## trigonal ThSeTe (P3̄m1)
ML-r2SCAN+rVV10 results
phonon free energy at 1000 K: -508 meV per atom

## Na3AgO2 (Ibam), Mg on Na's site
ML-r2SCAN with HSE06 band edges results
remark: further charges may be stable
(+/0) CTL below the CBM: 0.18 eV

## K2GeI2Cl4 (I4/mmm)
ML-r2SCAN+SOC results
r²SCAN bandgap including SOC: 0.75 eV

## monoclinic Bi₃S (Cm)
ML-r2SCAN results
cohesive energy: 2.54 eV atom⁻¹